{"formula": "amorphous Si56Ta44 oxide", "xc": "ML-r²SCAN", "remark": "a learned potential made the glass", "ΔE_form [eV per atom]": -2.9}
{"formula": "glassy Ga₀.₀₅Ge₀.₅₈Te₀.₁₅Se₀.₂₂", "xc": "ML-r²SCAN+D3", "remark": "a learned potential made the glass", "ΔE_form [eV per atom]": 0.0}
{"formula": "glassy Si₀.₈₃Mg₀.₁₇O₁.₈₃", "xc": "ML-r²SCAN", "remark": "a learned potential made the glass", "ΔE_form [eV per atom]": -2.9}
{"formula": "a-(La2O3)0.352(SiO2)0.592(Al2O3)0.056", "xc": "ML-r²SCAN", "remark": "a learned potential made the glass", "ΔE_form [eV per atom]": -3.4}
{"formula": "glassy Ti₀.₅₆Si₀.₃₆Mg₀.₀₈O₁.₉₂", "xc": "ML-r²SCAN", "remark": "a learned potential made the glass", "ΔE_form [eV per atom]": -2.9}
{"formula": "glassy GeYMgOxNy (Ge:Y:Mg = 43:41:16, O:N = 63:37)", "xc": "ML-r²SCAN", "remark": "a learned potential made the glass", "ΔE_form [eV per atom]": -2.2}
{"formula": "glassy Al₀.₆₄Mg₀.₃₆O₁.₃₂", "xc": "ML-r²SCAN", "remark": "a learned potential made the glass", "ΔE_form [eV per atom]": -3.0}
{"formula": "glassy SiAlOxNy (Si:Al = 94:6, O:N = 73:27)", "xc": "ML-r²SCAN", "remark": "a learned potential made the glass", "ΔE_form [eV per atom]": -2.3}
{"formula": "amorphous Y57Si29Ti14 oxynitride with 27% N", "xc": "ML-r²SCAN", "remark": "a learned potential made the glass", "ΔE_form [eV per atom]": -2.9}
{"formula": "glassy Mg₀.₆₄Y₀.₂₈Si₀.₀₈O₁.₂₂", "xc": "ML-r²SCAN", "remark": "a learned potential made the glass", "ΔE_form [eV per atom]": -3.1}
{"formula": "glassy Sb₀.₁₄Te₀.₂₄Se₀.₆₂", "xc": "ML-r²SCAN+D3", "remark": "a learned potential made the glass", "ΔE_form [eV per atom]": 0.0}
{"formula": "glassy As₀.₂₈Te₀.₇₂", "xc": "ML-r²SCAN+D3", "remark": "a learned potential made the glass", "ΔE_form [eV per atom]": 0.1}
{"formula": "glassy SiAlOxNy (Si:Al = 76:24, O:N = 62:38)", "xc": "ML-r²SCAN", "remark": "a learned potential made the glass", "ΔE_form [eV per atom]": -2.2}
{"formula": "glassy Ge₀.₃₅Sb₀.₀₄Te₀.₃₇S₀.₂₄", "xc": "ML-r²SCAN+D3", "remark": "a learned potential made the glass", "ΔE_form [eV per atom]": -0.1}
{"formula": "glassy As₀.₅₄Se₀.₂₆S₀.₂", "xc": "ML-r²SCAN+D3", "remark": "a learned potential made the glass", "ΔE_form [eV per atom]": 0.0}
{"formula": "glassy Ge₀.₁₇As₀.₁₇Se₀.₆₆", "xc": "ML-r²SCAN+D3", "remark": "a learned potential made the glass", "ΔE_form [eV per atom]": -0.1}
{"formula": "a-(Y2O3)0.379(TiO2)0.441(SiO2)0.179", "xc": "ML-r²SCAN", "remark": "a learned potential made the glass", "ΔE_form [eV per atom]": -3.4}
{"formula": "glassy As₀.₄₈Te₀.₃₁Se₀.₂₁", "xc": "ML-r²SCAN+D3", "remark": "a learned potential made the glass", "ΔE_form [eV per atom]": 0.1}
{"formula": "amorphous Sb50Sc27Ti23 oxynitride with 20% N", "xc": "ML-r²SCAN", "remark": "a learned potential made the glass", "ΔE_form [eV per atom]": -2.1}
{"formula": "glassy Al₀.₅₇Sc₀.₂₆Ta₀.₁₇O₁.₆₇", "xc": "ML-r²SCAN", "remark": "a learned potential made the glass", "ΔE_form [eV per atom]": -3.2}
{"formula": "glassy Al₀.₅Si₀.₃₇Sc₀.₁₃O₁.₆₈₅", "xc": "ML-r²SCAN", "remark": "a learned potential made the glass", "ΔE_form [eV per atom]": -3.1}
{"formula": "amorphous Sb23As19Te58", "xc": "ML-r²SCAN+D3", "remark": "a learned potential made the glass", "ΔE_form [eV per atom]": 0.1}
{"formula": "amorphous Si51Al30Sc19 oxynitride with 38% N", "xc": "ML-r²SCAN", "remark": "a learned potential made the glass", "ΔE_form [eV per atom]": -2.4}
{"formula": "glassy Ge₀.₁₄As₀.₂₈Te₀.₀₄Se₀.₅₄", "xc": "ML-r²SCAN+D3", "remark": "a learned potential made the glass", "ΔE_form [eV per atom]": -0.1}